Predictions of a model fitted to DFT for possibly hypothetical materials:

formula  functional  remark  result
CdS₀.₈₁₂₅Se₀.₁₈₇₅/In₀.₆₂₅Ga₀.₃₇₅As₀.₄₃₇₅P₀.₅₆₂₅ interface, coherently strained to (001)-oriented In₀.₆₂₅Al₀.₃₇₅As  ML-HSE06+SOC  this method failed a lab check  valence band offset Ev(CdS₀.₈₁₂₅Se₀.₁₈₇₅) − Ev(In₀.₆₂₅Ga₀.₃₇₅As₀.₄₃₇₅P₀.₅₆₂₅) -1.04 eV
Ge₀.₉₃₇₅Sn₀.₀₆₂₅/Si₀.₅₆₂₅Ge₀.₄₃₇₅ interface, coherently strained to (110)-oriented GaAs  ML-HSE06+SOC  this method failed a lab check  valence band offset Ev(Ge₀.₉₃₇₅Sn₀.₀₆₂₅) − Ev(Si₀.₅₆₂₅Ge₀.₄₃₇₅) 0.50 eV
In₀.₁₈₇₅Al₀.₈₁₂₅P/GaAs₀.₆₈₇₅Sb₀.₃₁₂₅ interface, coherently strained to (001)-oriented GaAs  ML-HSE06+SOC  this method failed a lab check  valence band offset Ev(In₀.₁₈₇₅Al₀.₈₁₂₅P) − Ev(GaAs₀.₆₈₇₅Sb₀.₃₁₂₅) -1.34 eV
In0.8125Ga0.1875As0.375P0.625/Si0.3125Ge0.6875 on InP(110)  ML-HSE06+SOC  this method failed a lab check  valence band offset Ev(In₀.₈₁₂₅Ga₀.₁₈₇₅As₀.₃₇₅P₀.₆₂₅) − Ev(Si₀.₃₁₂₅Ge₀.₆₈₇₅) -0.67 eV
In0.75Al0.1875Ga0.0625As/AlAs0.25Sb0.75 on InP(001)  ML-HSE06+SOC  this method failed a lab check  valence band offset Ev(In₀.₇₅Al₀.₁₈₇₅Ga₀.₀₆₂₅As) − Ev(AlAs₀.₂₅Sb₀.₇₅) -0.30 eV
In₀.₇₅Ga₀.₂₅As/In₀.₂₅Al₀.₇₅As₀.₅Sb₀.₅ interface, coherently strained to (110)-oriented GaAs  ML-HSE06+SOC  this method failed a lab check  valence band offset Ev(In₀.₇₅Ga₀.₂₅As) − Ev(In₀.₂₅Al₀.₇₅As₀.₅Sb₀.₅) -0.15 eV
AlAs₀.₇₅P₀.₂₅/Ge interface, coherently strained to (001)-oriented GaAs  ML-HSE06+SOC  this method failed a lab check  valence band offset Ev(AlAs₀.₇₅P₀.₂₅) − Ev(Ge) -1.32 eV
In0.9375Ga0.0625As/In0.8125Al0.1875As on In0.125Al0.875Sb(001)  ML-HSE06+SOC  this method failed a lab check  valence band offset Ev(In₀.₉₃₇₅Ga₀.₀₆₂₅As) − Ev(In₀.₈₁₂₅Al₀.₁₈₇₅As) 0.05 eV